{"formula": "Cs2CaPdF6", "sg": "Fm-3m", "xc": "ML-r²SCAN+U", "m_h* [m_e]": 13}
{"formula": "Cs2NaLaAs2", "sg": "P63mc", "xc": "ML-r²SCAN", "m_h* [m_e]": 1.2}
{"formula": "Mg2SnSe4", "sg": "P4122", "xc": "ML-r²SCAN+rVV10", "m_h* [m_e]": 1.2}
{"formula": "K3NaMnCl6", "sg": "R-3c", "xc": "ML-r²SCAN+U+rVV10", "m_h* [m_e]": 11}
{"formula": "K5AgSi2O7", "sg": "P-1", "xc": "ML-r²SCAN", "m_h* [m_e]": 10}
{"formula": "BiIn(PO4)2", "sg": "P-3", "xc": "ML-r²SCAN", "m_h* [m_e]": 3}
{"formula": "Tl2TcClF5", "sg": "I4mm", "xc": "ML-r²SCAN", "m_h* [m_e]": 11}
{"formula": "Zn3Mn3(AsO4)4", "sg": "P21/c", "xc": "ML-r²SCAN+U", "m_h* [m_e]": 19}
{"formula": "ScTi3O8", "sg": "P-1", "xc": "ML-r²SCAN+U", "m_h* [m_e]": 4}
{"formula": "CsRb3Ag2Bi2", "sg": "Pm", "xc": "ML-r²SCAN", "m_h* [m_e]": 3.1}
{"formula": "Rb3Os2Br9", "sg": "P63/mmc", "xc": "ML-r²SCAN+rVV10", "m_h* [m_e]": 4}
{"formula": "BaAu2GeS4", "sg": "I222", "xc": "ML-r²SCAN", "m_h* [m_e]": 0.5}
{"formula": "Rb3CaCu2F9", "sg": "P-3m1", "xc": "ML-r²SCAN", "m_h* [m_e]": 4}
{"formula": "Cu2Bi4SeSO14", "sg": "I-42m", "xc": "ML-r²SCAN", "m_h* [m_e]": 5}
{"formula": "C21H15F2NO", "sg": "P21", "xc": "ML-r²SCAN+rVV10", "m_h* [m_e]": 10}
{"formula": "Al5Y2N7", "sg": "P-1", "xc": "ML-r²SCAN", "m_h* [m_e]": 2.0}
{"formula": "SnCd3S4", "sg": "P-43m", "xc": "ML-HSE06 with spin-orbit coupling where it matters, averaged at 300 K, over all directions", "average effective mass of holes with the HSE06 hybrid functional [m_e]": 0.7}
{"formula": "AlSe2", "sg": "C2/m", "xc": "ML-r²SCAN+rVV10", "m_h* [m_e]": 0.6}
{"formula": "Tl2CeAg2Te4", "sg": "C2/m", "xc": "ML-r²SCAN+rVV10", "m_h* [m_e]": 1.0}
{"formula": "TlCdSb2TeCl7", "sg": "C2", "xc": "ML-r²SCAN+rVV10", "m_h* [m_e]": 1.2}
{"formula": "Tl10H10N2PtS8", "sg": "P21/c", "xc": "ML-r²SCAN+rVV10", "m_h* [m_e]": 1.4}
{"formula": "KRbNi4F12", "sg": "Imm2", "xc": "ML-r²SCAN+U", "m_h* [m_e]": 5}
{"formula": "Dy2Mo3O12", "sg": "P-421m", "xc": "ML-r²SCAN", "m_h* [m_e]": 19}
{"formula": "Li3UMnTlBr12", "sg": "C2/c", "xc": "ML-r²SCAN+U+rVV10", "m_h* [m_e]": 3.0}
{"formula": "Pd3Cr2Ti3O12", "sg": "Ia-3d", "xc": "ML-r²SCAN+U", "m_h* [m_e]": 5}
{"formula": "Dy7InAl8O24", "sg": "Pm-3m", "xc": "ML-r²SCAN", "m_h* [m_e]": 1.7}
{"formula": "RbPaAs2", "sg": "R-3m", "xc": "ML-r²SCAN+rVV10", "m_h* [m_e]": 1.5}
{"formula": "NiGa3O8", "sg": "P1", "xc": "ML-r²SCAN+U", "m_h* [m_e]": 5}
{"formula": "LiCa2Mg12Ni4YO20", "sg": "C2/m", "xc": "ML-r²SCAN+U+rVV10", "avg. m_h* [m_e]": 4}
{"formula": "Ac2NiCoO6", "sg": "R-3", "xc": "ML-r²SCAN+U", "m_h* [m_e]": 0.6}
{"formula": "C12H10ClNO2Ru", "sg": "P-1", "xc": "ML-r²SCAN+rVV10", "m_h* [m_e]": 18}
{"formula": "In2UCl6", "sg": "P21/c", "xc": "ML-r²SCAN+U+rVV10", "m_h* [m_e]": 10}